Wherever a method is named below, the value is a machine-learned estimate of what it would give, not a calculation or measurement. Some random noise has been added.

Evaluating the interstitial binding energy (relative to the existing neutral cluster and a distant neutral interstitial, positive if bound) for the Na interstitial attached to the dopant-decorated vacancy Sb4V in silicon with surrogate HSE06 gives 0.8 eV.
What does surrogate HSE06 give for the pair dissociation energy (energy needed to split the neutral pair into isolated neutral defects) of the 1NN complex of one Ti atom in place of a host B atom with Li on the B sublattice in cubic BN? 4.08 eV.
If surrogate HSE06 is used for GaAs (F-43m) containing one Y atom in place of a host Ga atom and the Si-on-Ga substitution as nearest neighbours, the resulting neutral-pair binding energy is about 0.62 eV.
As for Nb(110) on lithium niobate-type LiTaO3(10-10) with an amount of F equivalent to 0.83 ML trapped beneath the film (remark: not checked against measurements), the work of separation (relaxed separated slabs minus the joined interface, per unit area, with the impurity on its preferred side) with surrogate r2SCAN comes out at 0.47 J/m².
The surrogate HSE06 value of the defect-pair binding energy for an extra Li atom between lattice sites adjacent to a single Ta atom replacing Ge in SiGe, ordered as zinc blende (the real alloy is random) (remark: all defects neutral) is 0.7 eV.
Surrogate r2SCAN predicts the bulk-to-interface segregation energy for Cr at an interstitial site at the interface that Si(001) forms with BaSi (relaxed from COD 2311051) (remark: an idealized interface) to be about -0.93 eV.
For the first-neighbour pair formed by the Si_O substitutional defect and a single Pd interstitial in wurtzite ZnO (remark: all defects neutral), the pair binding energy expected from surrogate HSE06 is about 3.3 eV.
Here the work of separation for an interface holding 13.1 atoms/nm² of Ti between Ru(0001) and andalusite-type Al2SiO5(001) (remark: this method failed a lab check: a work of adhesion's change between two substrates) is given by surrogate r2SCAN+rVV10 as 2.4 J/m².
The surrogate r2SCAN+rVV10 number for the impurity-modified work of separation of a film of Ag(111) on TaN(10-11) (ε-TaN structure) with 0.50 ML of Mn at the interface (remark: this method has passed no lab check, and failed one on pairs that react) is 2.6 J/m2.
In the case of substitutional Sb on the Si site immediately neighbouring a single Au atom replacing Si in Si, the defect-pair binding energy (all species neutral, positive for attraction) from surrogate HSE06 is 1.6 eV.
Evaluating the pair binding energy (neutral charge states, negative if unbound) for Fe on the Ge sublattice immediately neighbouring Nb substituting for Si in SiGe, ordered as zinc blende (the real alloy is random) with surrogate HSE06 gives 2.4 eV.
The binding energy (cost of moving the two defects far apart, all species neutral) that surrogate HSE06 assigns to the nearest-neighbour pair of one O atom in place of a host Ge atom and vanadium occupying one Si site in SiGe, ordered as zinc blende (the real alloy is random) is 2.6 eV.
The surrogate r2SCAN value of the interfacial work of separation (both surfaces relaxed, impurity retained by the one that binds it more strongly) for Sc(0001) bonded to TaN-ended ε-Fe2N-type Ta2N(11-21) with H at a dose of 1.1e15 cm^-2 in between (remark: not checked against measurements) is about 2.65 J/m2.
If you need the neutral-state binding energy for interstitial Pd and the Cl_i defect on neighbouring sites in fluorite CaF2, surrogate HSE06 gives about 6.18 eV.
For a single La atom replacing In next to a vacant Zn site in InGaZnO4 (P2/m) (remark: all defects neutral), we find the surrogate HSE06 binding energy to be about 0.1 eV.
Surrogate r2SCAN puts the segregation energy (energy change on moving the dopant from inside the semiconductor to its most stable interface site) for O at an interstitial site at the Si(110) face beneath a layer of RuO2 (remark: an idealized interface) at -1.5 eV.
Here the impurity-modified work of separation for the Cu(111)/K2NiF4-type Sr2TiO4(001) interface after the addition of 13.3 atoms of F per square nanometre (remark: this method failed a lab check: a work of adhesion's change between two substrates) is given by surrogate r2SCAN+rVV10 as 1.61 J/m2.
Property: relaxed work of separation (cost per unit area of detaching the film, with the impurity on the more favourable face); system: a film of Sb(0001) on Ta2C(01-11) (anti-CdI2 structure) with 3.3 atoms of F per square nanometre at the interface (remark: this method has passed no lab check, and failed one on pairs that react); surrogate r2SCAN+rVV10 value: 0.8 J/m².
